{"formula": "C5H4ClN2O2Rh", "sg": "P21/c", "case": "Cl and N on each other's sites, charge: 0", "xc": "ML-r2SCAN", "close anti-site pair energy [eV]": 3.74}
{"formula": "Ti4ZnGaC2", "sg": "P-6m2", "case": "Ga and C on each other's sites, charge: 0", "xc": "ML-r2SCAN", "close anti-site pair energy [eV]": 3.12}
{"formula": "AlAuNiHf", "sg": "P3̄m1, #164", "case": "Ni_Al–Al_Ni double antisite, charge: 0", "xc": "ML-r2SCAN", "close anti-site pair energy [eV]": 2.06}
{"formula": "W₂Tc₂Fe₈Mn₂Mg₅", "sg": "C2, #5", "case": "Fe_W–W_Fe double antisite, charge: 0", "xc": "ML-r2SCAN", "close anti-site pair energy [eV]": -0.28}
{"formula": "Al2S3", "sg": "P21/m", "case": "Al and S on each other's sites, charge: 0", "xc": "ML-r2SCAN", "close anti-site pair energy [eV]": 6.71}
{"formula": "Cd₆Cr₄Sc₃Y₂O₂₀", "sg": "P1̄, #2", "case": "Sc_Cd–Cd_Sc double antisite, charge: 0", "xc": "ML-r2SCAN+U", "close anti-site pair energy [eV]": 0.13}
{"formula": "Mg2Co", "sg": "I4/mcm", "case": "Co and Mg on each other's sites, charge: 0", "xc": "ML-r2SCAN", "close anti-site pair energy [eV]": 1.18}
{"formula": "GdLa₃O₆", "sg": "Ia3̄, #206", "case": "La_Gd–Gd_La double antisite, charge: 0", "xc": "ML-r2SCAN", "close anti-site pair energy [eV]": -0.13}